Neural-network predictions (not first-principles results):

* Hf<sub>3</sub>Zn<sub>3</sub>C in Fd-3m, cubic: ML-r2SCAN meta-GGA plasma frequency ω<sub>p</sub> 1.88 eV
* Li<sub>7</sub>ZrAl<sub>32</sub>Cu<sub>8</sub> in I4mm, tetragonal: ML-r2SCAN meta-GGA plasma frequency ω<sub>p</sub> 3.99 eV
* BBi in Fm-3m, cubic: ML-r2SCAN meta-GGA unscreened plasma frequency ω<sub>p</sub> from the r²SCAN functional 8.10 eV
* Ta<sub>2</sub>MnPt<sub>3</sub> in Cmmm, orthorhombic: ML-r2SCAN meta-GGA plasma frequency ω<sub>p</sub> 4.14 eV
* AuSn<sub>4</sub>Sb<sub>5</sub> in I4/mmm, tetragonal: ML-r2SCAN meta-GGA plasma frequency ω<sub>p</sub> 8.01 eV
* Zr<sub>4</sub>Rh<sub>5</sub>In in P4/mmm, tetragonal: ML-r2SCAN meta-GGA plasma frequency ω<sub>p</sub> 4.50 eV
* Hf<sub>2</sub>SbCu in P4/mmm, tetragonal: ML-r2SCAN meta-GGA plasma frequency ω<sub>p</sub> 4.38 eV
* ZnMoBi2 in P4/nmm: ML-r2SCAN meta-GGA plasma frequency ω<sub>p</sub> 4.09 eV
* Hf<sub>5</sub>Co<sub>6</sub>Zn in Immm, orthorhombic: ML-r2SCAN meta-GGA plasma frequency ω<sub>p</sub> 3.15 eV
* Mg<sub>4</sub>Zn<sub>4</sub>Fe<sub>3</sub>CoRh<sub>4</sub> in P-31m, trigonal: ML-r2SCAN meta-GGA plasma frequency ω<sub>p</sub> 3.48 eV
* YMg<sub>2</sub>Ti<sub>3</sub>Ni<sub>9</sub>W in P3, trigonal: ML-r2SCAN meta-GGA plasma frequency ω<sub>p</sub> 2.16 eV
* Tm<sub>4</sub>GePSe<sub>2</sub> in P2/m, monoclinic: ML-r²SCAN+rVV10 plasma frequency ω<sub>p</sub> 4.10 eV
* TiNi<sub>2</sub>Cd<sub>3</sub> in Fd-3m, cubic: ML-r2SCAN meta-GGA plasma frequency ω<sub>p</sub> 2.86 eV
* BaMg<sub>3</sub>Zn in P6/mmm, hexagonal: ML-r2SCAN meta-GGA plasma frequency ω<sub>p</sub> 3.84 eV
* Dy<sub>4</sub>Se<sub>7</sub> in Cmc2<sub>1</sub>, orthorhombic: ML-r²SCAN+rVV10 plasma frequency ω<sub>p</sub> 2.75 eV
* Zr<sub>9</sub>B<sub>12</sub>Ir<sub>14</sub>Pd in Fmm2, orthorhombic: ML-r2SCAN meta-GGA plasma frequency ω<sub>p</sub> 2.33 eV
* NbInSn in Cmce, orthorhombic: ML-r2SCAN meta-GGA plasma frequency ω<sub>p</sub> 3.28 eV
* HgHf<sub>3</sub>Te<sub>6</sub> in R3m, rhombohedral: ML-r²SCAN+rVV10 plasma frequency ω<sub>p</sub> 1.56 eV
* Zr<sub>5</sub>CCu<sub>4</sub> in P4/mmm, tetragonal: ML-r2SCAN meta-GGA plasma frequency ω<sub>p</sub> 3.38 eV
* ZrCu<sub>4</sub>As<sub>2</sub> in R-3m, rhombohedral: ML-r2SCAN meta-GGA plasma frequency ω<sub>p</sub> 3.67 eV
* Ho<sub>20</sub>Mn<sub>9</sub>Fe<sub>6</sub> in C2/m, monoclinic: ML-r2SCAN meta-GGA plasma frequency ω<sub>p</sub> 1.27 eV
* TaNiRhZn in I-4m2, tetragonal: ML-r2SCAN meta-GGA plasma frequency ω<sub>p</sub> 2.07 eV
* PmCoRu in Imma: ML-r2SCAN meta-GGA plasma frequency ω<sub>p</sub> 3.54 eV
* La<sub>2</sub>MgZn<sub>4</sub>Sn<sub>3</sub> in P-4m2, tetragonal: ML-r2SCAN meta-GGA plasma frequency ω<sub>p</sub> 2.88 eV
* MoP<sub>12</sub>Ru<sub>5</sub>Pt<sub>4</sub> in Pbam, orthorhombic: ML-r2SCAN meta-GGA plasma frequency ω<sub>p</sub> 2.27 eV
* OY2Au4Zn in R-3m: ML-r2SCAN meta-GGA plasma frequency ω<sub>p</sub> 4.34 eV
* Ru<sub>2</sub>NiB<sub>2</sub> in P4/mbm, tetragonal: ML-r2SCAN meta-GGA plasma frequency ω<sub>p</sub> 3.87 eV
* Ni<sub>2</sub>CuC<sub>2</sub> in P4/mbm, tetragonal: ML-r2SCAN meta-GGA unscreened plasma frequency ω<sub>p</sub> from the r²SCAN functional 4.14 eV
* Sn<sub>5</sub>Bi<sub>5</sub>TeAs<sub>8</sub>S in R-3m, rhombohedral: ML-r²SCAN, from the Fermi surface ⟨ħω_p⟩ 4.14 eV
* Mn8ReIr13Rh14 in C2/m: ML-r2SCAN meta-GGA plasma frequency ω<sub>p</sub> 3.32 eV
* TaAlSi in Fdd2, orthorhombic: ML-r2SCAN meta-GGA plasma frequency ω<sub>p</sub> 4.49 eV
* Ba2IrP6 in P-3m1: ML-r2SCAN meta-GGA plasma frequency ω<sub>p</sub> 2.69 eV